Approximate values: calculated results with some random noise added.

Applied to the AlAs/AlAs0.125P0.875 interface, strained to GaAs (001), approximate HSE06 + spin-orbit coupling gives the valence band discontinuity ΔE_v (positive if higher in AlAs) as 0.44 eV.
The approximate r2SCAN data give the activation barrier for 3D migration (upper bound) for V_O-mediated N_O diffusion in HfO2 (hafnia) (Pca21, polar orthorhombic, q=-1) (remark: The program warned of excitonic_instability at the lowest form or on the highest hop, so an electronic state may not be the lowest; At the highest saddle the closed shell isn't the lowest electronic state; If the spin changes on the way, to 2 unpaired electrons, the barrier in HSE06 could be as low as 3.03 eV) as about 3.3 eV.
Our approximate r2SCAN+rVV10 estimate of the work of separation per unit area for Fd-3m PrMg2(100) on P42/mnm RuO2(110) is about 3.3 J/m².
Approximate r2SCAN+rVV10 work of separation per unit area for hexagonal Si3N4(0001) deposited on orthorhombic Cd2GeAs4(100): 1.62 J/m².
We report the approximate r2SCAN solute–vacancy pair binding energy (negative = repulsive) for Mo migration by the vacancy mechanism in Al (Fm-3m, fcc, on Al's site, paired with a vacancy of Al) as about 0.1 eV.
For 1L-GaS/1L-phosphorene, the conduction band discontinuity ΔE_c (positive if higher in GaS) expected from approximate r2SCAN+rVV10 with HSE06 band edges is about 0.18 eV.
Approximate r2SCAN puts the energy of segregation to the interface from within Si0.5Ge0.5 for interstitial O at the Si0.5Ge0.5/Si(110) interface (areal density 0.6 × 10¹⁴ cm⁻²) (remark: the alloy is an ordered stand-in) at about 0.02 eV.
With approximate r2SCAN, the lowest calculated energy vs. the NN pair (charge 0, separation 4.52 Å) for Al at a substitutional site adjacent to Sb at a substitutional site (AlSi–SbSi) in Si (silicon) is about 0.33 eV.
The approximate HSE06 result for the pair binding energy for Te_P^{+1} + Te_P^{+1} + 2 e⁻ -> (Te_P-Te_P)^{0} (positive means attraction) of Te on the P site adjacent to Te on the P site (TeP–TeP) in GaP (gallium(III) phosphide) (remark: the host may rearrange around Te_P–Te_P(0)) is 0.68 eV.
This section concerns C on the O site adjacent to C on the O site (CO–CO) in corundum (aluminum oxide) (remark: C_O–C_O(+6) may not be converged; a level of C_O–C_O may be missing), whose metastable transition level (+6/+5) below E_c in approximate HSE06 is 6.8 eV.
The approximate r2SCAN with hybrid band edges result for the valence band offset (VBO, barrier for holes) of amorphous MgO on top of InSb (remark: a learned potential made the glass; this method failed its lab check) is 2.92 eV.
The value we adopt for the approximate r2SCAN vacancy formation energy (VFE) of vacancy-mediated vanadium diffusion on the Nb sublattice in Nb (niobium metal) is about 3.0 eV.
If you need the metastable triple donor level (+3/+2) above E_v for N on the O site adjacent to H in an interstitial position (N_O–H_i) in cubic scandia (Ia-3), approximate PBE0 gives 1.74 eV.
